Estimates, from a fitted model

# ML-estimated work function [electron volts]; ML-estimated Debye temperature Θ_D [K]; ML-estimated formation enthalpy [eV per atom]; ML-estimated thermal expansion coefficient α [10⁻⁶/K]; ML-estimated volume per atom [Å^3]
thulium gallium oxide (TmGaO<sub>3</sub>) is 4.30, 490, -3.15, 8.8, 11.73
Nb-Co compound NbCo<sub>5</sub> is 4.63, 430, -0.11, 9.8, 12.17
Cs2SI6 is 4.84, 100, -0.74, 42.0, 42.0
Ta3Si is 4.12, 280, -0.35, 6.3, 16.65
yttrium iron oxide (Y<sub>0.05</sub>Fe<sub>2.78</sub>O<sub>4</sub>) is 5.08, 570, -1.73, 10.0, 10.15
strontium europium manganese oxide (Sr<sub>0.9</sub>Eu<sub>2.1</sub>Mn<sub>2</sub>O<sub>7</sub>) (I4/mmm, No. 139) is 4.17, 430, -2.88, 9.9, 12.26
lanthanum barium zinc oxide (La<sub>0.6</sub>Ba<sub>0.4</sub>ZnO<sub>3</sub>) is 4.76, 380, -2.42, 14.0, 13.32
lithium gadolinium sulfide (LiGdS<sub>2</sub>) (R-3m, No. 166) is 4.40, 300, -2.07, 17.0, 20.9
K<sub>4</sub>Cd<sub>0.05</sub>P<sub>4</sub>Ge<sub>0.95</sub>S<sub>12</sub> is 4.90, 200, -0.82, 28.5, 25.9
strontium zinc oxide (Sr<sub>3</sub>ZnO) is 2.63, 240, -1.25, 18.6, 27.9
Rb-Gd compound RbGd is 2.03, 100, 0.14, 32.6, 54.4
thulium silver selenide (TmAgSe<sub>2</sub>) is 5.07, 200, -1.34, 12.7, 24.3
MnSm<sub>0.3</sub>As<sub>0.7</sub>Se<sub>3</sub> is 5.02, 210, -0.71, 12.9, 23.9
V0.8Ni0.2 is 4.36, 440, -0.11, 8.6, 13.21
NdMg0.8Mn11.2 is 3.87, 370, -0.05, 17.6, 14.64
Sb<sub>4</sub>Se<sub>5</sub>Cl<sub>2</sub> is 5.10, 170, -0.40, 21.2, 27.5
LiAlCdSbP is 4.55, 290, -0.44, 11.6, 22.3
thulium magnesium lead selenide (Tm<sub>4</sub>MgPb<sub>2</sub>Se<sub>9</sub>) is 4.63, 210, -1.58, 12.2, 25.6
dihafnium nitride (P-31m, No. 162) is 3.59, 340, -1.38, 6.7, 15.38
CH<sub>5</sub>N<sub>2</sub>InBr<sub>3</sub> is 4.95, 170, -0.49, 29.3, 16.94
ZnInTeAs is 4.80, 230, -0.43, 7.4, 27.9
vanadium tin sulfide (V<sub>2</sub>SnS<sub>6</sub>) is 5.31, 280, -0.77, 14.3, 19.28
magnesium palladium oxide (MgPdO<sub>2</sub>) is 5.04, 510, -1.82, 8.8, 10.78
strontium lanthanum boride (Sr<sub>0.61</sub>La<sub>0.39</sub>B<sub>6</sub>) is 2.56, 840, -0.46, 5.4, 10.17
CsGa(NH<sub>2</sub>)<sub>4</sub> is 4.10, 310, -0.36, 22.6, 11.24
BaCoSeO is 3.40, 240, -1.75, 13.4, 21.1
mercury platinum sulfide (HgPtS<sub>3</sub>) is 5.56, 190, -0.30, 13.3, 20.7
Na2Lu3Cu4Te6S3 is 4.23, 190, -1.03, 17.0, 23.5
Ba0.8Sr0.2 is 2.52, 110, -0.03, 20.4, 61.3
hafnium zirconium carbide (Hf<sub>0.2</sub>Zr<sub>0.8</sub>C<sub>0.91</sub>) is 3.83, 660, -1.08, 6.9, 13.24
SiH10C6Br3N4 is 5.08, 220, -0.21, 28.3, 13.53
cesium rubidium copper fluoride (CsRb<sub>2</sub>CuF<sub>6</sub>) is 4.81, 210, -2.54, 25.2, 18.42